Machine-learning estimates, not calculations

crystal & theory & remark & work of separation [J/m²] \\
\hline
Pnma Cr3C2(001) on I4/mmm Sr3Ti2O7(001) & estimated r2SCAN+rVV10 & this method failed a lab check: work of separation & 1.28 \\
Ce(001) on ReB2(11−20) (rhenium diboride structure) & estimated r2SCAN+rVV10 & this method has passed no lab check, and failed one on pairs that react & 3.97 \\
cubic HoTl(111)/cubic Mg$_2$Si(111) & estimated r2SCAN+rVV10 & this method failed a lab check: work of separation & 1.38 \\
Fm-3m Ni(100) on F-43m GaN(100) & estimated r2SCAN+rVV10 & this method failed a lab check: work of separation & 4.36 \\